# Output of a DFT surrogate

P4/nmm Bi2OS2(001) on R-3m KErTe2(10-11); ML-r2SCAN+rVV10; shortest nearest-neighbor distance across the interface 2.98 Å
orthorhombic SrCaCdP2 (#36), absolute temperature 300 K; ML-r2SCAN+rVV10; median lifetime of heat-carrying phonons 14.9 ps
tetragonal PbCeV2O8 (#82); ML-r2SCAN+U and HSE06; strongest IR peak position 711 cm^-1
monoclinic Li5Co2F12 (#12); ML-r2SCAN+U; paramagnetic Curie temperature θ_p -17 K
BaGeS3 (C2/m), (20-1) surface; ML-r2SCAN+rVV10; occupied surface-state level above the bulk VBM 0.318 eV
orthorhombic YIrCd2 (#63); ML-r2SCAN; ρλ product along the best axis 13.2 ×10⁻¹⁶ Ω m²
tetragonal Ni6PtAs (#123); ML-r2SCAN; Young's modulus E 198 GPa
monoclinic KLa2TaO6 (#14); ML-r2SCAN; centroid of the phonon DOS 292 cm^-1
EuCu3Pd3 (C2/m); ML-r2SCAN (remark: probably metallic, and in good metals electrons carry most of the heat); glass limit of κ_lat 0.717 W/m·K
monoclinic Ca4O5V2 (#10); ML-r2SCAN; 400–700 nm absorption cross section per volume of a sphere in water in the small-particle limit 15.4 μm²/μm³
bct In(110)/monoclinic HfSe3(001) stack; ML-r2SCAN+rVV10 with HSE06 band edges (remark: this method failed a lab check); p-type barrier height 0.57 eV
RbF·H2O (Pmma); ML-r2SCAN shifted to the HSE06 gap; photon energy at which the direct absorption coefficient reaches 10 μm⁻¹ 8.95 eV
Sr3Mn2Ti4O14F2 (C2/m); ML-r2SCAN+U; Debye temperature θ_D 574 K
hexagonal LaNi4Mg (#187); ML-r2SCAN; Debye temperature θ_D 354 K
monoclinic Ga2Te3 (#9); ML-r2SCAN; widest gap in the phonon density of states 22 cm^-1
Zr3Cu (Pmmn); ML-r2SCAN; C44 33.0 GPa